Estimates from a network trained on simulations for known or invented materials:

When the Pt8Cu(116) surface (space group I4/mmm, no. 139) is calculated with an ML model of the study of adsorption in HSE06 (starting from r2SCAN's structures), the HSE06 ΔE_ads(S) is -1.82 eV.

We ran an ML model of the study of adsorption in HSE06+D4 (starting from r2SCAN's structures) on the CeEuF6(111) surface (space group Fm-3m, no. 225) and found that its HSE06-D4 adsorption energy of CO is -0.64 eV.

When the Ba6CuN2(101) surface (space group C2/m, no. 12) is calculated with an ML model of the study of adsorption in HSE06+D4 (starting from r2SCAN's structures), the ΔE_ads of F (HSE06-D4) is -2.95 eV.

We ran ML-RPBE on the Sc9Mg3O2(0001) surface (space group P-3m1, no. 164) and found that its RPBE adsorption energy of N is -2.87 eV.